Surrogate-model predictions

Calculations on Ca(111) on Ta2C(01−11) (anti-CdI2 structure) with ML-estimated r2SCAN+rVV10 (remark: this method has passed no lab check, and failed one on pairs that react) yield a work of separation of 2.02 J/m².
With ML-estimated r2SCAN+rVV10, we obtain for P6/mmm LaGa2(0001) on Fd-3m Si(111) (remark: this method failed a lab check: work of separation) a work of separation of 2.8 J/m².
Calculations on Pm-3m NdCd(110) covered by Fm-3m La(100) with ML-estimated r2SCAN+rVV10 yield a work of separation of 1.82 J/m².
With ML-estimated r2SCAN+rVV10, we obtain for Pnma CaTiO3(010) covered by Cmcm La3TaO7(100) a work of separation of 1.58 J/m².